Estimates, from a fitted model

For each compound: ML-estimated band gap [eV]; ML-estimated bulk modulus [GPa]
BaYCuS3 (#62) = 2.39, 58
As0.45S0.55 = 2.49, 11
C2/m Al1.96Fe0.04O3 = 5.13, 220
BaTiN2 = 1.64, 100
Rb6Ta1.36Nb2.64O25 = 3.51, 31
Nd3Mo(BrO2)3 = 2.88, 78
CdAg2Ge3S8 (#19) = 2.50, 37
Rb2ZnSn2S6 = 2.74, 20